* CuNiIr [Pcca, orthorhombic]: ML-DFT-r2SCAN Im ε_inter at ħω = 2 eV 27.2
* BaAg4Ga2 [Cmmm]: ML-DFT-r2SCAN Im ε_inter at ħω = 2 eV 15.3